Approximate values from a learned model for materials that may not exist

At the ML-r2SCAN+rVV10 level, Y$_{4}$Th$_{2}$Sc (space group No. 139) shows a bare plasma frequency ω$_{pl}$ of 2.7 eV.
At the ML-r²SCAN level, Y$_{4}$TaRh$_{5}$ (space group No. 123) shows a bare plasma frequency ω$_{pl}$ of 3.9 eV.
At the ML-r²SCAN level, Ca$_{2}$ZnCu$_{3}$Pd$_{8}$ (space group No. 107) shows a bare plasma frequency ω$_{pl}$ of 3.8 eV.
According to ML-r²SCAN, VFe$_{3}$Si$_{2}$ (space group No. 164) has a bare plasma frequency ω$_{pl}$ of 1.7 eV.
According to ML-r2SCAN+rVV10, Nb$_{2}$CuCd$_{6}$ (space group No. 12) has a bare plasma frequency ω$_{pl}$ of 3.6 eV.
At the ML-r2SCAN, from the Fermi surface level, Ga$_{2}$C (space group No. 6) shows an average plasma frequency of 4.3 eV.
According to ML-r²SCAN, La$_{5}$AgZn$_{2}$ (space group No. 140) has a bare plasma frequency ω$_{pl}$ of 2.1 eV.
According to ML-r2SCAN+rVV10, In$_{2}$BiSe (space group No. 141) has a bare plasma frequency ω$_{pl}$ of 5.1 eV.
According to ML-r²SCAN, TaRhPtZn (space group No. 119) has a bare plasma frequency ω$_{pl}$ of 2.5 eV.
According to ML-r²SCAN, Ho$_{5}$Mn$_{3}$Fe$_{16}$ (space group No. 186) has a bare plasma frequency ω$_{pl}$ of 2.0 eV.
At the ML-r²SCAN level, MgPtCr$_{2}$ (space group No. 63) shows a bare plasma frequency ω$_{pl}$ of 3.0 eV.
According to ML-r²SCAN, YRhPdGe$_{2}$ (space group No. 119) has a bare plasma frequency ω$_{pl}$ of 4.4 eV.
According to ML-r²SCAN, Sc7Al6Si2C2 (space group P4/mmm) has a bare plasma frequency ω$_{pl}$ of 2.6 eV.
According to ML-r²SCAN, Ba$_{2}$Pd$_{6}$AsB (space group No. 166) has a bare plasma frequency ω$_{pl}$ of 2.4 eV.
According to ML-r²SCAN, Ti5WZn4 (space group P4/mmm) has a bare plasma frequency ω$_{pl}$ of 2.7 eV.
According to ML-r²SCAN, ScCu2Al (space group Fm-3m) has a bare plasma frequency ω$_{pl}$ of 5.2 eV.
At the ML-r²SCAN level, Nd$_{4}$Mg$_{2}$HgTe$_{3}$Pb (space group No. 119) shows a bare plasma frequency ω$_{pl}$ of 2.4 eV.
At the ML-r²SCAN level, TiNb$_{2}$ (space group No. 12) shows a bare plasma frequency ω$_{pl}$ of 4.6 eV.
According to ML-r²SCAN, Zr4NAs2P (space group P-3m1) has a bare plasma frequency ω$_{pl}$ of 2.9 eV.
According to ML-r²SCAN, La$_{2}$AuCu$_{4}$Ge$_{3}$ (space group No. 115) has a bare plasma frequency ω$_{pl}$ of 4.1 eV.
At the ML-r²SCAN level, Ba$_{2}$Au$_{7}$Al (space group No. 115) shows a bare plasma frequency ω$_{pl}$ of 4.1 eV.
At the ML-r²SCAN level, La$_{2}$Ge$_{4}$Sb$_{3}$P (space group No. 115) shows a bare plasma frequency ω$_{pl}$ of 5.0 eV.
According to ML-r²SCAN, Al$_{4}$Zr$_{3}$N (space group No. 166) has a bare plasma frequency ω$_{pl}$ of 3.5 eV.
According to ML-r²SCAN, Mg$_{3}$RhGa$_{2}$ (space group No. 65) has a bare plasma frequency ω$_{pl}$ of 6.2 eV.
At the ML-r²SCAN level, CrFeCoGe (space group No. 44) shows a bare plasma frequency ω$_{pl}$ of 2.3 eV.
According to ML-r²SCAN, Ba$_{2}$Ir$_{2}$Ge$_{2}$B (space group No. 12) has a bare plasma frequency ω$_{pl}$ of 2.9 eV.
At the ML-r²SCAN level, La$_{18}$Nb$_{6}$Te$_{9}$As$_{3}$P$_{8}$ (space group No. 12) shows a bare plasma frequency ω$_{pl}$ of 1.6 eV.
According to ML-r²SCAN, CaBi$_{2}$NpO$_{8}$ (space group No. 65) has a bare plasma frequency ω$_{pl}$ of 2.0 eV.
According to ML-r2SCAN, from the Fermi surface, Nb$_{3}$MoCo$_{8}$BeSi$_{3}$ (space group No. 221) has an average plasma frequency of 2.8 eV.
At the ML-r²SCAN level, Y6GeIrPd3Ru3 (space group I-4m2) shows a bare plasma frequency ω$_{pl}$ of 3.4 eV.
At the ML-r2SCAN+rVV10 level, AgAlTe$_{2}$ (space group No. 160) shows a bare plasma frequency ω$_{pl}$ of 0.9 eV.
At the ML-r²SCAN level, NdScCr2B8 (space group P4mm, tetragonal) shows a bare plasma frequency ω$_{pl}$ of 1.6 eV.